Rough figures, taken from calculations and perturbed at random

approximate r2SCAN gives indium migration by the vacancy mechanism in AlAs (space group F-43m) (zinc-blende, on Al's site, paired with a vacancy of Al, charge -3) a hopping barrier for long-range diffusion (in all three dimensions) of 2.54 eV.
approximate r2SCAN gives H on interstitial sites in rock-salt ZrN a kinetic barrier to long-range diffusion (in all three dimensions) of 0.62 eV.
approximate r2SCAN gives the 0 state of N in interstitial configuration in diamond (unpaired electrons: 1) an energy barrier for diffusion (excluding formation) (in all three dimensions) of 2.14 eV.
approximate r2SCAN predicts that Br interstitial [+1] in bulk 2H-WSe2 has a migration energy (within the (0 0 1) plane) of 0.4 eV.
approximate r2SCAN predicts that mobile interstitial Ag, q = +2 in TiO2 (anatase, unpaired electrons: 1) has a migration barrier (in all three dimensions) of 1.27 eV.
approximate r2SCAN predicts that interstitial Pd diffusion in ZnSe (space group F-43m) (zinc-blende, charge 0) (remark: The lowest form's or the saddle's largest moves, in the smaller cell and then in HSE06, add up to over 0.8 Å, so HSE06's value is less sure) has a migration barrier (in all three dimensions) of 0.17 eV.
approximate r2SCAN gives interstitial As in the +3 charge state in CaF2 (fluorite-type) (remark: 3 of the search's elastic bands or relaxations gave no result, which could hide a lower path; r2SCAN's barrier changed by -0.37 eV from the smaller supercell to the larger, so it may not be converged in the cell's size; The lowest form's or the saddle's largest moves, in the smaller cell and then in HSE06, add up to over 0.8 Å, so HSE06's value is less sure) a migration energy (in all three dimensions) of 2.43 eV.
approximate r2SCAN predicts that arsenic hopping via vacancies in Si2N2O (space group Cmc21) (orthorhombic, on N's site, paired with a vacancy of N, charge +1) (remark: The program warned of excitonic_instability at the lowest form or on the highest hop, so an electronic state may not be the lowest; At the highest saddle the closed shell isn't the lowest electronic state) has a migration barrier (along [0 0 1]) of 4.37 eV.
approximate HSE06 gives interstitial Be in charge state +2 in SrTiO3 (space group I4/mcm) (tetragonal) a migration enthalpy (in all three dimensions) of 0.94 eV.
approximate r2SCAN predicts that the interstitial Pt atom in the 0 charge state in GaN (space group P63mc) (wurtzite) has a kinetic barrier to long-range diffusion (within the (0 0 1) plane) of 1.18 eV.
approximate r2SCAN predicts that Al on Ga moving with a neighbouring V_Ga [-3] in GaSb (zinc-blende) has a rate-limiting migration barrier (in all three dimensions) of 2.18 eV.
approximate r2SCAN predicts that the C_O–V_O complex [0] in La2O3 (space group P-3m1) (hexagonal) has a migration enthalpy (within the (0 0 1) plane) of 1.65 eV.